# Surrogate-model predictions (not simulated directly)

* Mo₂BiAgO₈ (space group I-4), T = 300 K: ML-r2SCAN lattice thermal conductivity (c) 0.85 W/(m K)
* HoN₅ (space group P2₁/m), T = 300 K: ML-r2SCAN lattice thermal conductivity (c) 3.36 W/(m K)
* SnCu₆Al₄Fr₃C₃S₁₉ (space group Amm2), T = 300 K: ML-r2SCAN lattice thermal conductivity (c) 0.59 W/(m K)
* NaYSrO₃ (space group Fddd), T = 300 K: ML-r2SCAN lattice thermal conductivity (c) 4.8 W/(m K)
* VCu₂O₃ (space group P1), T = 300 K: ML-r2SCAN+U lattice thermal conductivity (c) 2.65 W/(m K)
* tavorite FeSO₄F (space group P-1), T = 300 K: ML-r2SCAN+U lattice thermal conductivity (c) 3.9 W/(m K)
* Ga₂MnO₃S (space group P1), T = 300 K: ML-r2SCAN lattice thermal conductivity (c) 10.7 W/(m K)
* ZnNiPdO4 (space group P2/m), at 300 K: ML-r2SCAN+U lattice thermal conductivity (c) 16.6 W/(m K)
* HgCoZn₂Se₄ (space group C2/m), T = 300 K: ML-r2SCAN lattice thermal conductivity (c) 1.68 W/(m K)
* Fe₂SrBa₄Se₄I₈ (space group P2/c), T = 300 K: ML-r2SCAN+rVV10 lattice thermal conductivity (c) 0.39 W/(m K)
* ordered As₂Se₁.₅S₁.₅ (space group P31m), T = 300 K: ML-r2SCAN lattice thermal conductivity (c) 0.61 W/(m K)
* Eu₂PNO₈ (space group I4₁/a), T = 300 K: ML-r2SCAN lattice thermal conductivity (c) 2.90 W/(m K)
* NbSiO₃ (space group R3c), T = 300 K: ML-r2SCAN+U lattice thermal conductivity (c) 17.7 W/(m K)
* Al₃YS₆ (space group P2₁/m), T = 300 K: ML-r2SCAN lattice thermal conductivity (c) 2.67 W/(m K)
* Rb4OCl2 (space group I-42d), at 300 K: ML-r2SCAN lattice thermal conductivity (c) 0.54 W/(m K)
* Ca2MgS3 (space group Cmc21), at 300 K: ML-r2SCAN lattice thermal conductivity (c) 7.4 W/(m K)
* DyNaO₂ (space group R-3m), T = 300 K: ML-r2SCAN lattice thermal conductivity (c) 3.6 W/(m K)
* MgBeCd2Se4 (space group I-42m), at 300 K: ML-r2SCAN+rVV10 lattice thermal conductivity (c) 5.7 W/(m K)
* TbYbO3 (space group Cmcm), at 300 K: ML-r2SCAN lattice thermal conductivity (c) 5.3 W/(m K)
* BaYb2CoO5 (space group Pnma), at 300 K: ML-r2SCAN+U lattice thermal conductivity (c) 2.92 W/(m K)
* CoSb₂S₄ (space group Pnma), T = 300 K: ML-r2SCAN lattice thermal conductivity (c) 1.01 W/(m K)
* PdSnCs₆F₁₀ (space group P1), T = 300 K: ML-r2SCAN lattice thermal conductivity (c) 0.47 W/(m K)
* HfV3S8 (space group P1), at 300 K: ML-r2SCAN+U lattice thermal conductivity (c) 2.45 W/(m K)
* Na₂CoH₂P₂O₆ (space group P2₁2₁2₁), T = 300 K: ML-r2SCAN+U lattice thermal conductivity (c) 1.29 W/(m K)